Estimates, from a fitted model

Columns: ML-estimated Debye temperature [K]; ML-estimated elastic modulus [GPa]
EuPtSi2: 280 140
ErAlCd: 290 120
GaBi25S39: 190 47
SrAlAgF6: 330 66
NdV3Nb3FeO18: 410 110
CeGaCu4: 280 110
La3ZrAs5: 270 110
Sr2ZnAs2: 270 71
ScCoAl2: 490 160
Cr0.1Ru0.9: 510 440
MgGeAg2S4: 250 48
ZnFe3: 380 150
Ba5Sb3: 160 38
CeRhB2: 380 200
Mn6W6C: 370 320
EuOGdS2: 270 100
Os2As: 330 270
Zn2GaAu: 230 90
Lu0.4Tb0.6Pt4Ge2: 230 140
Ga4S3: 310 71
Cr1.21S0.1Te1.9: 210 66
SrNiPt: 220 110
BaCu2SnSe2O2: 240 67
CaP2Pt2: 240 110
P2Se: 210 26
PrDyS3: 290 90
Ti3Ag4F16: 210 30
TaPtSn: 240 150
PdIr2: 380 380
GdCuSb2: 210 74
ordered TiGe0.5Si0.5: 530 210
TiS6O3: 250 30